P6/mmm NbB2(11-20) on R-3c Ga2O3(0001) by ML-r2SCAN+rVV10 with HSE06 band edges (remark: this method failed a lab check) => n-SBH 1.2 eV